{"formula": "SnTlPS₄ (010) surface", "sg": "No. 33", "xc": "ML-RPBE", "adsorption energy of atomic hydrogen at the GGA-RPBE level [eV]": 1.07}
{"formula": "SnGa₂S (110) surface", "sg": "No. 122", "xc": "an ML model of the study of adsorption in HSE06 (starting from r2SCAN+rVV10's structures)", "Ead of S using HSE06 [eV]": -0.42}
{"formula": "PdNi₃Y₃ (021) surface", "sg": "No. 63", "xc": "an ML model of the study of adsorption in HSE06+D4 (starting from r2SCAN's structures)", "E_ads(N) from HSE06+D4 [eV]": -1.76}
{"formula": "CuMo₂Si₂ (201) surface", "sg": "No. 127", "xc": "ML-r2SCAN meta-GGA", "r²SCAN adsorption energy of NH₃ [eV]": -1.12}
{"formula": "Ga₄CaBaO₈ (110) surface", "sg": "No. 44", "xc": "an ML model of the study of adsorption in HSE06 (starting from r2SCAN's structures)", "adsorption energy E_ads of OH calculated with the HSE06 hybrid functional [eV]": 0.79}
{"formula": "scandium monosulfide (ScS)", "sg": "No. 194", "case": "(101̄0) facet", "xc": "ML-r2SCAN meta-GGA", "fluorine adsorption energy calculated with the r²SCAN functional [eV]": -3.08}
{"formula": "Ti2SnGeO8", "sg": "C2/m", "case": "(20-3) surface", "xc": "ML-RPBE", "adsorption energy of atomic oxygen at the GGA-RPBE level [eV]": 3.31}
{"formula": "GaRh3O6", "sg": "P63/m", "case": "(10-10) surface", "xc": "ML-RPBE", "adsorption energy of atomic oxygen at the GGA-RPBE level [eV]": 1.59}